formula & space group & system & theory & remark & result \\
\hline
calcium carbonate (CaCO$_3$) & #62 & - & ML-r2SCAN, quasi-harmonic to first order & - & average linear CTE at room temperature (r2SCAN) 17.2 ×10⁻⁶ K⁻¹ \\
monolayer GeSe on Pd(111) & - & - & ML-r2SCAN+rVV10 & - & work per unit area to rigidly separate the interface 2.26 J/m^2 \\
Ga5 Na1 Te8 & #4 & (100)-oriented surface & ML-r2SCAN+rVV10 & - & E$_{surf}$ 0.35 J/m^2 \\
P4/mbm Ta3B2(100) on P42/mnm TaO2(100) & - & - & ML-r2SCAN+rVV10 & this method failed a lab check & interface separation energy 3.00 J/m^2 \\
Ba7Si8Sn2O25 & I41 & - & ML-HSE06 & - & clamped-ion dielectric permittivity ε(∞) 2.95 \\
O8 Pd1 Zn3 & #5 & Pd and Zn on each other's sites, charge: 0 & ML-r2SCAN+U & - & formation energy of a close antisite pair 0.48 eV \\
KPrO$_2$ (0001) on Li$_2$Se (111) & - & - & ML-r2SCAN+rVV10 with HSE06 band edges & 4f levels left out & valence-band offset (KPrO$_2$ minus Li$_2$Se) 1.17 eV \\
Ag1 Ca1 Na1 Si1 Te4 & #11 & - & ML-HSE06 & - & formation energy from the elements -0.75 eV per atom \\
LiVSi2O6 & C2/c & (111) surface & ML-r²SCAN & - & E$_{surf}$ 1.21 J/m^2 \\
Cd4 O9 Sb2 & #165 & - & ML-r²SCAN & - & electron band mass 0.209 m0 \\
As1 Li1 O4 Rb2 & #36 & - & ML-HSE06 & - & clamped-ion dielectric permittivity ε(∞) 2.50 \\
Ni1 O5 Si2 & #13 & - & ML-r2SCAN+U & - & formation energy from the elements -2.61 eV per atom \\
tetragonal copper(I) sulfide & - & interstitial hydrogen (H$_{i}$) & ML-HSE06 & further charges may be stable & E(+1/0) - E$_{VBM}$ 0.62 eV \\
Td-WTe$_2$–1L antimonene interface & - & - & ML-r2SCAN+rVV10 with HSE06 band edges & this method failed a lab check & electron Schottky barrier 1.32 eV \\
Co1 Ni2 S3 & #2 & - & ML-r²SCAN & - & G 43.7 GPa \\
crystalline Mo$_3$Ru/amorphous ZrO$_2$, interfacial oxygen 4.5 nm⁻² & - & - & ML-r²SCAN & a learned potential made the glass; this method failed a lab check & effective work function 4.38 eV \\